# Properties predicted by machine learning for real and hypothetical materials (not simulated directly)

Formula  Symmetry  Theory  Predicted band gap [eV]
Cr3VB8  Pm  ML-r2SCAN  0.00